| Crystal | Symmetry | System | Theory | Result |
|---|---|---|---|---|
| Co5Hf6Ni | Immm | (011) surface | ML-RPBE | adsorption energy of C by RPBE 1.0 eV |
| As2Bi3La4Sb2Te3 | P-4m2 | - | ML-r²SCAN+rVV10 | plasma frequency 5.1 eV |
| CN4Ti4V | R3m | - | ML-r2SCAN | phonon-limited resistivity at 300 K 37 μΩ cm |
| OsTe3V | P21/m | - | ML-r²SCAN+rVV10 | shear modulus 26 GPa |
| CuO4TlY2 | P-6m2 | - | ML-r2SCAN | electronic permittivity 5.0 |
| NiYCu2P2 | Cm | - | ML-r2SCAN | phonon-limited resistivity at 300 K 35 μΩ cm |
| silver | - | dilute Si solute | ML-r2SCAN | heat of solution from its element 0.9 eV |
| Sr2NiSn6 | P42 | - | ML-r2SCAN | plasma frequency 3.6 eV |